Machine-learning estimates, not calculations

InGaZnO4 in P2/m, substitutional Ti on the Ga site with a single O atom replacing Ga as its nearest neighbour, an ordered alloy / surrogate HSE06 / binding energy when E_F lies at the valence band's top: -0.32 eV
α-quartz SiO2, nearest-neighbour configuration of substitutional Fe on the Si site and Sb on the Si sublattice / ML-HSE06 / binding energy (positive if they attract) (Fermi level at the conduction band's bottom): -0.48 eV
orthorhombic Si2N2O, H_i defect directly beside Cl occupying one O site / ML-estimated HSE06 / binding energy (positive if they attract) (Cl_O(-1) + H_i(-1) → Cl_O–H_i(-2)): -0.36 eV
cubic BAs in F-43m, complex of silver in place of one boron atom and a nickel atom at an interstitial site / ML-HSE06 (remark: shallow levels aren't counted) / transition level above valence band (0/-1): 0.75 eV